Q: What does ML-r2SCAN meta-GGA give for GaCdAsTe [R3m]?
A: The IR intensity summed over all modes is 735 km/mol.

Task: estimate the ML-r2SCAN meta-GGA result for Ta2PbZnO8 [P2].
Answer: IR intensity summed over all modes 13977 km/mol

Q: What does ML-r2SCAN+rVV10 and r2SCAN give for SrSe3 [P-42_1m]?
A: The IR intensity summed over all modes is 563 km/mol.

Task: estimate the ML-r2SCAN+U and HSE06 result for CPSi2O7 [C2].
Answer: IR intensity summed over all modes 11478 km/mol

Q: What does ML-r2SCAN meta-GGA give for Mo3Li14K2O14 [Immm]?
A: The IR intensity summed over all modes is 19465 km/mol.

Q: What does ML-r2SCAN meta-GGA give for ZnSr2SbP [C2/c]?
A: The IR intensity summed over all modes is 1929 km/mol.

Q: What does ML-r2SCAN meta-GGA give for KMgCO3F [P-6m2]?
A: The IR intensity summed over all modes is 3636 km/mol.

Task: estimate the ML-r2SCAN+rVV10 and r2SCAN result for Si2O3 [P21/m].
Answer: IR intensity summed over all modes 4573 km/mol